Machine-learning estimates, not calculations

| compound | space group | system | theory | binding energy (positive if they attract) (between neutral defects) [eV] |
|---|---|---|---|---|
| monoclinic HfO2 | P21/c | Cd on Hf's site next to Sr on Hf's site | estimated HSE06 hybrid DFT | 1.06 |